Calculated results with some random noise added

monoclinic ZrO2 (P21/c), F on O's site next to La on Zr's site | approximate HSE06 | binding energy (positive if they attract) (between neutral defects) 5.21 eV
monoclinic HfO2 (P21/c), zirconium–titanium complex (Zr(Hf)–Ti(Hf)) | approximate HSE06 | binding energy (positive if they attract) (Ti_Hf(-1) + Zr_Hf(0) → Ti_Hf–Zr_Hf(-1)) 0.32 eV
4H-SiC, titanium–germanium complex (Ti(Si)–Ge(Si)) | approximate HSE06 | binding energy (positive if they attract) (Fermi level at mid-gap) 0.17 eV
α-quartz GeO2 (P3121), vacancy of O next to interstitial H | approximate HSE06 | binding energy (positive if they attract) (v_O(0) + H_i(+1) → v_O–H_i(+1)) -0.1 eV
wurtzite GaN (P63mc), Si on Ga's site next to interstitial H | approximate HSE06 | binding energy (positive if they attract) (between neutral defects) 1.69 eV
ordered Hf0.5Zr0.5O2 (Pc), strontium–scandium complex (Sr(Hf)–Sc(Hf)), long-range-ordered alloy | approximate HSE06 | binding energy (positive if they attract) (Sc_Hf(0) + Sr_Hf(0) → Sc_Hf–Sr_Hf(0)) 0 eV